Surrogate-model predictions

cubic ZnSe (110)/cubic Cu3TaS4 (110) stack / surrogate r2SCAN+rVV10 / work of separation 0.73 J/m²
rhombohedral Pd20Te7 (01-12)/orthorhombic Pt3Ge2 (001) stack / surrogate r2SCAN+rVV10 / work of separation 2.24 J/m²
C2/m Nb2Se(001) on P6222 TaGe2(10-10) / surrogate r2SCAN+rVV10 / work of separation 1.99 J/m²
tetragonal Sr4P2O (001)/cubic RbBr (100) stack / surrogate r2SCAN+rVV10 / work of separation 0.65 J/m²
orthorhombic W2C (101)/tetragonal NbAs (101) stack / surrogate r2SCAN+rVV10 / work of separation 3.99 J/m²
cubic LiCl (100)/cubic RbBr (100) stack / surrogate r2SCAN+rVV10 / work of separation 0.26 J/m²
Pm-3m ScPt3(100) on Pnma NdScO3(101) / surrogate r2SCAN+rVV10 (remark: this method failed a lab check: work of separation) / work of separation 2.27 J/m²
monoclinic CuAl (10-1)/tetragonal PbClF (001) stack / surrogate r2SCAN+rVV10 (remark: this method failed a lab check: work of separation) / work of separation 0.46 J/m²
monoclinic Pd5B2 (100)/cubic LaMg (110) stack / surrogate r2SCAN+rVV10 / work of separation 3.18 J/m²
orthorhombic ScGe2 (021)/β′-TaRu (101) stack / surrogate r2SCAN+rVV10 / work of separation 3.41 J/m²
I4/mmm TiAl3(112) on Pm-3m SmRh(110) / surrogate r2SCAN+rVV10 / work of separation 2.88 J/m²
tetragonal CuAl2 (110)/bcc Mo (110) stack / surrogate r2SCAN+rVV10 / work of separation 3.93 J/m²
tetragonal Ir3Si (110)/L12 CuAu3 (110) stack / surrogate r2SCAN+rVV10 / work of separation 3.61 J/m²
Fm-3m Pb(111) on P6322 Ni3N(10-11) / surrogate r2SCAN+rVV10 / work of separation 2.81 J/m²
P63mc AlN(10-10) on C2/c CaGa4O7(100) / surrogate r2SCAN+rVV10 / work of separation 3.04 J/m²
hexagonal BN (0001)/rhombohedral BaSnF6 (11-20) stack / surrogate r2SCAN+rVV10 / work of separation 0.33 J/m²
Cmcm Zr3AlN(010) on P3121 BeF2(10-11) / surrogate r2SCAN+rVV10 (remark: this method failed a lab check: work of separation) / work of separation 1.29 J/m²
B2 YAg (110)/cubic Ni3Ge (100) stack / surrogate r2SCAN+rVV10 / work of separation 3.87 J/m²
P4/mbm Hf3Ge2(100) on R-3m BaTiF6(01-12) / surrogate r2SCAN+rVV10 (remark: this method failed a lab check: work of separation) / work of separation 1.37 J/m²
I4/mmm K2HgO2(110) on C2/c SnNb2O6(100) / surrogate r2SCAN+rVV10 / work of separation 0.46 J/m²
cubic CoSi (110)/orthorhombic BaPbO3 (100) stack / surrogate r2SCAN+rVV10 (remark: this method failed a lab check: work of separation) / work of separation 3.38 J/m²
Pm-3m RuAl(100) on P213 PdGa(100) / surrogate r2SCAN+rVV10 / work of separation 3.97 J/m²
rhombohedral RbSmO2 (0001)/tetragonal SrAu2O4 (100) stack / surrogate r2SCAN+rVV10 / work of separation 0.94 J/m²
cubic FeCo (110)/orthorhombic Sr2Nb2O7 (010) stack / surrogate r2SCAN+rVV10 (remark: this method failed a lab check: work of separation) / work of separation 1.06 J/m²